# Learned estimates of DFT results (not first-principles results)

With an ML model of a dielectric-dependent hybrid+SOC, we obtain for SrZr0.5Ti0.5O3/BaHf0.5Ti0.5O3 on PbSnO3(001) (remark: this method failed a lab check) a conduction band offset (BaHf0.5Ti0.5O3 relative to SrZr0.5Ti0.5O3) of -0.2 eV. With ML-r2SCAN+rVV10, we obtain for a TiN (110) contact to ML PtSe2 an ideal work of separation (unrelaxed) of 1.7 J/m².